Surrogate-model predictions

baddeleyite-type hafnium oxide, defect pair of W incorporated on the Hf sublattice and Re incorporated on the Hf sublattice
functional: ML-estimated HSE06
remark: shallow levels aren't counted
(4+/3+) level relative to the valence band maximum: 2.17 eV

MgO in Fm-3m, Cl on O's site next to interstitial Co
functional: ML-estimated HSE06
remark: shallow levels aren't counted
(4+/3+) level relative to the valence band maximum: 0.55 eV

wurtzite aluminum nitride, defect pair of a native Al interstitial and Re incorporated on the Al sublattice
functional: ML-estimated HSE06
remark: shallow levels aren't counted
(5+/4+) level relative to the valence band maximum: 0.7 eV

wurtzite gallium nitride in P6_3mc, hexagonal, defect pair of As incorporated on the N sublattice and Ag incorporated on the Ga sublattice
functional: ML-HSE06
remark: shallow levels aren't counted
acceptor ionization energy (0/−): 1.39 eV

cubic diamond (carbon), defect pair of the F interstitial and a substitutional vanadium atom
functional: ML-estimated HSE06
remark: shallow levels aren't counted
acceptor ionization energy (0/−): 3.61 eV

4H-silicon carbide, defect pair of Ti incorporated on the Si sublattice and Cd incorporated on the C sublattice
functional: surrogate HSE06
remark: shallow levels aren't counted
(−/2−) level relative to the valence band maximum: 2.09 eV

rutile tin dioxide in P4_2/mnm, tetragonal, defect pair of N incorporated on the O sublattice and Ca incorporated on the Sn sublattice
functional: ML-estimated HSE06
remark: shallow levels aren't counted
(4+/3+) level relative to the valence band maximum: 0.6 eV

alpha-quartz silica, defect pair of the H interstitial and Ga incorporated on the Si sublattice
functional: ML-HSE06
remark: shallow levels aren't counted
(0/2−) level relative to the valence band maximum: 6.44 eV

diamond cubic Si in Fd-3m, Cl on Si's site next to Ge on Si's site
functional: ML-estimated HSE06
remark: shallow levels aren't counted
(+/0) level relative to the valence band maximum: 0.96 eV

β-gallium oxide in C2/m, monoclinic, defect pair of Se incorporated on the O sublattice and Fe incorporated on the Ga sublattice
functional: ML-predicted HSE06
remark: shallow levels aren't counted
(2+/0) level relative to the valence band maximum: 1.49 eV

ordered Hf0.5Zr0.5O2 in Pc, monoclinic, defect pair of Lu incorporated on the Hf sublattice and Ga incorporated on the Hf sublattice, an ordered alloy
functional: ML-HSE06
remark: shallow levels aren't counted
(+/0) level relative to the valence band maximum: 0.62 eV

cubic Sc2O3 in Ia-3, La on Sc's site next to interstitial vanadium (V, which isn't a vacancy)
functional: surrogate HSE06
remark: shallow levels aren't counted
(+/0) level relative to the valence band maximum: 4.55 eV

monoclinic zirconia, defect pair of a missing Zr atom and Sb incorporated on the Zr sublattice
functional: estimated HSE06
remark: shallow levels aren't counted
(0/3−) level relative to the valence band maximum: 1.81 eV

α-alumina, defect pair of the Cl interstitial and Ag incorporated on the Al sublattice
functional: ML-HSE06
remark: shallow levels aren't counted
(−/2−) level relative to the valence band maximum: 4.17 eV

beta-silicon nitride, defect pair of Zn incorporated on the Si sublattice and Hf incorporated on the Si sublattice
functional: ML-predicted HSE06
remark: shallow levels aren't counted
acceptor ionization energy (0/−): 0.81 eV

anatase titanium dioxide in I4_1/amd, tetragonal, defect pair of a missing O atom and Re incorporated on the Ti sublattice
functional: ML-HSE06
remark: shallow levels aren't counted
(2+/+) level relative to the valence band maximum: 3.59 eV